Estimated by a model fitted to DFT

ML-HSE06 predicts that a C_La substitution next to strontium at an aluminum site in rhombohedral LaAlO3 in R-3c has a binding energy at E_F = the conduction band's bottom of 0.29 eV.
ML-predicted HSE06 predicts that a Ga atom at an interstitial site beside a Ga atom at an interstitial site in wurtzite GaN has a binding energy of the neutral pair of 1.37 eV.
ML-estimated HSE06 gives the Sr_B-Cr_i pair in hexagonal BN a complex binding energy for total charge +1 of 3.54 eV.
surrogate HSE06 predicts that a complex of F on the O sublattice and one Mo atom in place of a host Ti atom at nearest-neighbour separation in anatase TiO2 (remark: shallow levels aren't counted) has a thermodynamic charge transition level (+3/+2) from the valence band of 2.75 eV.
estimated r2SCAN gives Mo_i [+4] in wurtzite ZnO a migration energy of 1.32 eV.
estimated HSE06 gives an extra H atom between lattice sites directly beside Ge occupying one C site in 4H-SiC a binding energy of the pair in charge state -1 of 0.16 eV.
ML-predicted HSE06 gives the C_O-O_i complex in α-Al2O3 (remark: shallow levels aren't counted) a -2/-4 thermodynamic level (from VBM) of 5.59 eV.
ML-HSE06 predicts that the 0 state of the interstitial Fe atom in α-quartz SiO2 has a long-range migration barrier of 0.37 eV.